Estimates for ideal, clean interfaces

At the surrogate r2SCAN+rVV10 level, the ThRh3(110) [Pm-3m]/SrP(10-10) [P-62m] interface (remark: this method failed a lab check: work of separation) shows an interfacial work of separation of 2.8 J/m². At the surrogate r2SCAN+rVV10 level, the PtTe2(0001) [P-3m1]/ZnGa2O4(111) [Fd-3m] interface (remark: this method failed a lab check: work of separation) shows an interfacial work of separation of 0.8 J/m². According to surrogate r2SCAN+rVV10, the IrSi(101) [Pnma]/InGaO3(0001) [P6_3/mmc] interface (remark: this method failed a lab check: work of separation) has an interfacial work of separation of 2 J/m². According to surrogate r2SCAN+rVV10, the Nb2C(100) [Pnma]/RbLuS2(0001) [R-3m] interface (remark: this method failed a lab check: work of separation) has an interfacial work of separation of 0.2 J/m². According to surrogate r2SCAN+rVV10, the Ta5N6(0001) [P6_3/mcm]/CaF2(111) [Fm-3m] interface (remark: this method failed a lab check: work of separation) has an interfacial work of separation of 1.2 J/m². According to surrogate r2SCAN+rVV10, the MoN(10-11) [P6_3mc]/PrPt2(110) [Fd-3m] interface has an interfacial work of separation of 3.2 J/m². According to surrogate r2SCAN+rVV10, the RbN3(001) [I4/mcm]/RbTbSe2(10-14) [R-3m] interface has an interfacial work of separation of 0.5 J/m². At the surrogate r2SCAN+rVV10 level, the TbHg(100) [Pm-3m]/NaInSe2(11-20) [R-3m] interface (remark: this method failed a lab check: work of separation) shows an interfacial work of separation of 2.2 J/m². According to surrogate r2SCAN+rVV10, Cu(001) on a Si-terminated A15-type Mo3Si(110) substrate (remark: this method has passed no lab check, and failed one on pairs that react) has an interfacial work of separation of 3.4 J/m². At the surrogate r2SCAN+rVV10 level, K(110) on a FeSi-type CoSi(110) substrate (remark: this method has passed no lab check, and failed one on pairs that react) shows an interfacial work of separation of 1.3 J/m². According to surrogate r2SCAN+rVV10, the Cu3Au(110) [Pm-3m]/LaCd(100) [Pm-3m] interface has an interfacial work of separation of 2.8 J/m². According to surrogate r2SCAN+rVV10, the SrPd2(110) [Fd-3m]/Pt3Si(10-1) [C2/m] interface has an interfacial work of separation of 3.3 J/m². According to surrogate r2SCAN+rVV10, the ScNbO4(010) [P2/c]/InNbO4(010) [P2/c] interface has an interfacial work of separation of 2 J/m². According to surrogate r2SCAN+rVV10, the PrPt2(110) [Fd-3m]/K2SiF6(110) [Fm-3m] interface (remark: this method failed a lab check: work of separation) has an interfacial work of separation of 0.8 J/m². At the surrogate r2SCAN+rVV10 level, I4/mmm Mn3Ga(001) on P42/mnm RuO2(100) shows an interfacial work of separation of 4.2 J/m². At the surrogate r2SCAN+rVV10 level, the Gd3GaO6(110) [Cmc2_1]/Zn2PN3(100) [Cmc2_1] interface shows an interfacial work of separation of 1.4 J/m². At the surrogate r2SCAN+rVV10 level, F-43m ZrCoBi(110) on Cc Cu2SiSe3(010) shows an interfacial work of separation of 1.7 J/m². At the surrogate r2SCAN+rVV10 level, the WN(10-12) [P-6m2]/ZrSi2(021) [Cmcm] interface shows an interfacial work of separation of 3.9 J/m². At the surrogate r2SCAN+rVV10 level, the Au(111) [Fm-3m]/CuInTe2(110) [I-42d] interface (remark: this method failed a lab check: work of separation) shows an interfacial work of separation of 1.1 J/m². According to surrogate r2SCAN+rVV10, the FePt(100) [P4/mmm]/RuB2(001) [Pmmn] interface has an interfacial work of separation of 3.7 J/m². According to surrogate r2SCAN+rVV10, the LaSn3(100) [Pm-3m]/SiO2(001) [I-42d] interface (remark: this method failed a lab check: work of separation) has an interfacial work of separation of 2.1 J/m². According to surrogate r2SCAN+rVV10, Cmcm FeAl6(001) on P63/mcm Zr5Al3C(10-10) has an interfacial work of separation of 3.1 J/m². At the surrogate r2SCAN+rVV10 level, the YAg(110) [Pm-3m]/LuIr2(110) [Fd-3m] interface shows an interfacial work of separation of 3.7 J/m². According to surrogate r2SCAN+rVV10, Fm-3m NbC(100) on R-3 CaPdF6(11-20) (remark: this method failed a lab check: work of separation) has an interfacial work of separation of 2.3 J/m².